Rough figures, taken from calculations and perturbed at random

| crystal | space group | system | method | remark | (+8/+6) charge transition level above the VBM [eV] |
|---|---|---|---|---|---|
| monoclinic HfO2 | P2_1/c | S-for-O substitution | approximate HSE06 | S_O(+8) may not be converged; the host may rearrange around S_O(+6); S_O(+6) may not be converged | -0.32 |